Estimates for ideal, clean interfaces

Calculations on YbHg(110) on tetragonal GeO₂(110) with ML-estimated r2SCAN+rVV10 (remark: this method failed a lab check: work of separation) yield a work of separation W_sep of 2.5 J/m^2.
With ML-estimated r2SCAN+rVV10, we obtain for ScAlO₃(110) on ZnGeO₃(0001) a work of separation W_sep of 1.6 J/m^2.
Calculations on TiB₂(0001) on Rh₂P(100) with ML-estimated r2SCAN+rVV10 yield a work of separation W_sep of 6.2 J/m^2.
With ML-estimated r2SCAN+rVV10, we obtain for V₂AlC(0001) on KSmS₂(0001) (remark: this method failed a lab check: work of separation) a work of separation W_sep of 0.4 J/m^2.